Estimates for ideal, clean interfaces

We ran estimated r²SCAN+rVV10 on a film of hexagonal Ru(0001) on tetragonal MoSi$_{2}$(110) and found that its work of separation W$_{sep}$ is 5.1 J/m².
When a film of fcc Cu(110) on orthorhombic SiS$_{2}$(100) is calculated with estimated r²SCAN+rVV10 (remark: this method failed a lab check: work of separation), the work of separation W$_{sep}$ is 0.5 J/m².
We ran estimated r²SCAN+rVV10 on Fm-3m Pt(110) on R-3m Al4C3(0001) (remark: this method failed a lab check: work of separation) and found that its work of separation W$_{sep}$ is 2.9 J/m².
When R-3 YI3(0001) on I4/mmm Ba4Sb2O(001) is calculated with estimated r²SCAN+rVV10, the work of separation W$_{sep}$ is 0.2 J/m².
When a film of rhombohedral Y$_{6}$WO$_{12}$(10$\bar{1}$1) on cubic ZnS(110) is calculated with estimated r²SCAN+rVV10, the work of separation W$_{sep}$ is 0.8 J/m².
We ran estimated r²SCAN+rVV10 on a film of hexagonal Be(0001) on monoclinic LuTaO$_{4}$(010) (remark: this method failed a lab check: work of separation) and found that its work of separation W$_{sep}$ is 0.6 J/m².
We ran estimated r²SCAN+rVV10 on a film of L21 Co$_{2}$FeAl(100) on tetragonal LaOF(001) (remark: this method failed a lab check: work of separation) and found that its work of separation W$_{sep}$ is 1.1 J/m².
When P-6m2 WN(10-10) on Fm-3m ErSb(100) is calculated with estimated r²SCAN+rVV10, the work of separation W$_{sep}$ is 1.2 J/m².
When P4/mmm PdHg(101) on P4/mbm Mo3B2(100) is calculated with estimated r²SCAN+rVV10, the work of separation W$_{sep}$ is 3 J/m².
When Fm-3m YB12(100) on Fm-3m Cs2PbCl6(100) is calculated with estimated r²SCAN+rVV10 (remark: this method failed a lab check: work of separation), the work of separation W$_{sep}$ is 0.4 J/m².
When a film of Sc(0001) on AlF$_{3}$(11$\bar{2}$0) is calculated with estimated r²SCAN+rVV10 (remark: this method failed a lab check: a work of adhesion's change between two substrates), the work of separation W$_{sep}$ is 1.3 J/m².
When Fm-3m Pt(100) on P63/mmc MoS2(0001) is calculated with estimated r²SCAN+rVV10 (remark: this method failed a lab check: work of separation), the work of separation W$_{sep}$ is 1.7 J/m².
When a film of CsCl-type YbIn(111) on tetragonal Zr$_{2}$Ni(110) is calculated with estimated r²SCAN+rVV10, the work of separation W$_{sep}$ is 3.3 J/m².
We ran estimated r²SCAN+rVV10 on a film of orthorhombic Zr$_{3}$AlN(010) on trigonal Ti$_{2}$O(0001) and found that its work of separation W$_{sep}$ is 3.8 J/m².
When a film of La(111) on MoB$_{2}$(01$\bar{1}$2) is calculated with estimated r²SCAN+rVV10 (remark: this method has passed no lab check, and failed one on pairs that react), the work of separation W$_{sep}$ is 3.2 J/m².
When a film of hexagonal Hf(10$\bar{1}$1) on cubic CoSi$_{2}$(111) is calculated with estimated r²SCAN+rVV10, the work of separation W$_{sep}$ is 4 J/m².
We ran estimated r²SCAN+rVV10 on a film of anti-ThCr2Si2-type Gd$_{2}$BiO$_{2}$(001) on hexagonal MoSe$_{2}$(0001) (remark: this method failed a lab check: work of separation) and found that its work of separation W$_{sep}$ is 1.8 J/m².
We ran estimated r²SCAN+rVV10 on a film of orthorhombic Ca$_{2}$Sn(100) on cubic CaO(100) and found that its work of separation W$_{sep}$ is 0.8 J/m².
When Fm-3m MgO(100) on Ibam SiS2(110) is calculated with estimated r²SCAN+rVV10, the work of separation W$_{sep}$ is 0.2 J/m².
We ran estimated r²SCAN+rVV10 on a film of tetragonal NbAs(101) on cubic HfO$_{2}$(111) (remark: this method failed a lab check: work of separation) and found that its work of separation W$_{sep}$ is 1.3 J/m².
We ran estimated r²SCAN+rVV10 on a film of hexagonal Co(0001) on orthorhombic InI(001) (remark: this method failed a lab check: work of separation) and found that its work of separation W$_{sep}$ is 1.1 J/m².
When a film of hexagonal Hf(0001) on body-centered tetragonal In(110) is calculated with estimated r²SCAN+rVV10, the work of separation W$_{sep}$ is 2.6 J/m².
We ran estimated r²SCAN+rVV10 on Pm-3m MgAu(110) on P-4m2 InGaAs2(112) [zincblende (110)] (remark: this method failed a lab check: work of separation) and found that its work of separation W$_{sep}$ is 1.2 J/m².
We ran estimated r²SCAN+rVV10 on a film of rock-salt TbAs(100) on α2-Ti$_{3}$Al(0001) and found that its work of separation W$_{sep}$ is 2.4 J/m².